## RhSn₂/InGaP₂(110) metal-semiconductor junction
ML-r²SCAN results
interface energy: 0.79 J/m²

## K₃Dy₂AlO₆ (space group P1̄), temperature: 300 K
ML-r²SCAN results
isotopically pure lattice thermal conductivity: 2.67 W/(m K)

## hexagonal YCuO₂(101̄0)/cubic CaO(100) interface
ML-r2SCAN+rVV10 results
remark: this method failed a lab check
work of separation: 0.74 J/m²

## La₆Sb₅S (space group C2/m)
ML-r2SCAN+rVV10 results
shear modulus: 35.1 GPa